Estimated by a model fitted to DFT

| Crystal | Theory | Remark | Result |
|---|---|---|---|
| Pm-3m YAg(110) on P63/mmc Lu(10-11) | ML-r2SCAN+rVV10 | - | interface separation energy 2.24 J m⁻² |
| B2 LiTl(110)/C15 PrPt2(110) stack | ML-r2SCAN+rVV10 | - | interface separation energy 2.14 J m⁻² |
| monoclinic NbTe2(20-1)/rhombohedral MgPSe3(0001) stack | ML-r2SCAN+rVV10 | this method failed a lab check: work of separation | interface separation energy 0.3 J m⁻² |
| Ca(111) on Al2O3(11−20) (corundum structure) | ML-r2SCAN+rVV10 | this method failed a lab check: a work of adhesion's change between two substrates | work of interfacial separation per unit area 1.44 J m⁻² |
| hexagonal Zr(0001)/cubic Ir3Ge7(100) stack | ML-r2SCAN+rVV10 | - | interface separation energy 3.62 J m⁻² |
| Pm-3m CuAu3(110) on F-43m CdS(100) | ML-r2SCAN+rVV10 | this method failed a lab check: work of separation | interface separation energy 1.36 J m⁻² |
| Pm-3m Ni3Si(110) on P63/mmc Hf2S(0001) | ML-r2SCAN+rVV10 | - | interface separation energy 5.12 J m⁻² |
| tetragonal Bi2O2Te(112)/orthorhombic Gd3GaO6(110) stack | ML-r2SCAN+rVV10 | - | interface separation energy 1.05 J m⁻² |
| tetragonal Bi2O2Te(103)/hexagonal PbI2(0001) stack | ML-r2SCAN+rVV10 | - | interface separation energy 0.26 J m⁻² |
| cubic YP(100)/trigonal SrMg2N2(10-11) stack | ML-r2SCAN+rVV10 | this method failed a lab check: work of separation | interface separation energy 0.71 J m⁻² |
| tetragonal MnIr(101)/cubic Co2MnGa(111) stack | ML-r2SCAN+rVV10 | - | interface separation energy 4.4 J m⁻² |
| Pm-3m LaPb3(100) on P-3m1 La2O2S(0001) | ML-r2SCAN+rVV10 | this method failed a lab check: work of separation | interface separation energy 0.87 J m⁻² |
| face-centered cubic Pt(100)/trigonal SrZn2P2(10-11) stack | ML-r2SCAN+rVV10 | this method failed a lab check: work of separation | interface separation energy 2.37 J m⁻² |
| cubic LaZn(110)/orthorhombic MgSiN2(010) stack | ML-r2SCAN+rVV10 | this method failed a lab check: work of separation | interface separation energy 1.68 J m⁻² |
| Im-3m Cr(110) on I-42d AgGaSe2(103) | ML-r2SCAN+rVV10 | this method failed a lab check: work of separation | interface separation energy 2.38 J m⁻² |
| hexagonal Ta2GaC(0001)/rhombohedral RbLaSe2(0001) stack | ML-r2SCAN+rVV10 | this method failed a lab check: work of separation | interface separation energy 0.48 J m⁻² |
| face-centered cubic Th(111)/cubic PtSn2(111) stack | ML-r2SCAN+rVV10 | - | interface separation energy 2.23 J m⁻² |
| hexagonal NbN(10-10)/orthorhombic Ag2SO4(001) stack | ML-r2SCAN+rVV10 | this method failed a lab check: work of separation | interface separation energy 1.15 J m⁻² |
| tetragonal WSi2(001)/cubic CuI(100) stack | ML-r2SCAN+rVV10 | this method failed a lab check: work of separation | interface separation energy 1 J m⁻² |
| tetragonal Pd4S(001)/hexagonal Mg(10-10) stack | ML-r2SCAN+rVV10 | - | interface separation energy 3.48 J m⁻² |
| cubic NdB6(111)/hexagonal MoS2(0001) stack | ML-r2SCAN+rVV10 | this method failed a lab check: work of separation | interface separation energy 0.44 J m⁻² |
| Pnnm FeP2(010) on P3221 SiO2(10-10) | ML-r2SCAN+rVV10 | - | interface separation energy 2.23 J m⁻² |
| tetragonal PdHg(110)/cubic RbAu(110) stack | ML-r2SCAN+rVV10 | this method failed a lab check: work of separation | interface separation energy 1.02 J m⁻² |
| P6/mmm YB2(10-11) on P4/mmm K2PtCl4(001) | ML-r2SCAN+rVV10 | this method failed a lab check: work of separation | interface separation energy 2 J m⁻² |